A fitted model's guesses for possibly hypothetical materials (not first-principles results)

Compound & Symmetry & Case & Method & Remark & Result \\
\hline
Ti$_{6}$Sc$_{9}$Y$_{3}$P$_{16}$ & Cmmm, no. 65 & - & ML-r2SCAN & - & bulk modulus 110 GPa \\
SiAg2HgS5 & I-42m & Pd on Si's site, in the growth that favours it most & ML-r2SCAN with HSE06 band edges & further charges may be stable & formation energy with Fermi level in mid gap 1.4 eV \\
Mo$_{3}$Ru in contact with a-SiO$_{2}$ & - & - & ML-r2SCAN & a learned potential made the glass & unrelaxed work of separation 1.6 J/m² \\
Cs2PaO4 & I4/mmm & (213) surface & ML-r2SCAN & - & work function 4.2 eV \\
CdAg$_{2}$SiSe$_{4}$ & Pmn2$_{1}$, no. 31 & - & ML-r2SCAN & - & energy of formation -0.4 eV/atom \\
CuMgRb$_{2}$K$_{2}$O$_{4}$ & P$\bar{3}$m1, no. 164 & - & ML-r2SCAN & - & estimated band gap 0.5 eV \\
Li2Nb(OH)6·2H2O & P2_1/c & (010) surface & ML-r2SCAN+rVV10 & - & ionization energy 4.8 eV \\
a-Nd$_{0.7}$Nb$_{0.3}$O$_{1.8}$ in contact with 1L-MoS$_{2}$ & - & - & ML-r2SCAN with hybrid band edges & a learned potential made the glass; this method failed a lab check; 4f levels left out & electron barrier 2.9 eV \\
Pb$_{2}$CuCa$_{2}$BaCs$_{3}$F$_{15}$ & C2, no. 5 & - & ML-HSE06 & - & electronic permittivity 2.4 \\
Pd3Cu2Au2 & C2/m & (100) surface & ML-r2SCAN & - & surface energy 1.4 J/m2 \\
Na2SiS3 & P21/c & (110) surface & ML-r2SCAN+rVV10 & - & ionization energy 5.1 eV \\
LaPd$_{3}$(111)/Cu$_{2}$O(111) & - & - & ML-r2SCAN+rVV10 & this method failed a lab check & work of separation 2.3 J/m² \\
NaBeInCl4 & P2_1/m & - & ML-r2SCAN+rVV10 & - & mean electron mass 0.9 m_e \\
glassy Si$_{0.76}$Al$_{0.17}$Ba$_{0.07}$O$_{x}$ & - & - & ML-r2SCAN+rVV10 & a learned potential made the glass & density 2.6 g/cm³ \\
Cd(0001) on LaOBr(001) (matlockite structure) & - & - & ML-r2SCAN+rVV10 with HSE06 band edges & - & electron barrier 1.2 eV \\
Mg$_{3}$K$_{4}$F$_{10}$ & Cmce, no. 64 & - & ML-r2SCAN & - & static permittivity 7 \\
TiAuCsSe$_{3}$ & C2/m, no. 12 & - & ML-HSE06 & - & electronic permittivity 6.1 \\
CdSe$_{1-x}$Te$_{x}$ (x = 0.8125)–MgTe heterointerface grown on Al$_{0.0625}$Ga$_{0.9375}$Sb(001) & - & - & ML-HSE06 + spin-orbit coupling & this method failed a lab check & electron barrier from the first layer into the second 1.2 eV \\
Ag$_{3}$V$_{6}$C$_{4}$ & P$\bar{3}$1m, no. 162 & (0001)-oriented surface & ML-r2SCAN & - & work function 4.1 eV \\
PbHfO$_{3}$–Ba$_{x}$Pb$_{1-x}$TiO$_{3}$ (x = 0.5) heterointerface grown on La$_{0.5}$Bi$_{0.5}$LuO$_{3}$(001) & - & - & an ML model of a dielectric-dependent hybrid + spin-orbit coupling & this method failed a lab check & electron barrier from the first layer into the second -0.8 eV \\
UPb$_{2}$BaNa$_{2}$O$_{9}$ & P$\bar{3}$c1, no. 165 & (10$\bar{1}$0)-oriented surface & ML-r2SCAN & - & surface energy 0.8 J/m2 \\
monolayer InSe on AuAl2(111) & - & - & ML-r2SCAN+rVV10 with HSE06 band edges & this method failed a lab check & electron barrier 0.2 eV \\
Zn$_{5}$Sc$_{6}$ & Immm, no. 71 & (110)-oriented surface & ML-r2SCAN & - & surface energy 1.4 J/m2 \\
Ca8BiSb7Rh8F8 & P4/nmm & - & ML-r2SCAN & - & plasma frequency 2.6 eV \\